Compound	Theory	Electron barrier [eV]
Ni(001) on Y2SiO5(001) (X2 oxyorthosilicate structure)	ML-r²SCAN+rVV10 with HSE06 band edges	3.26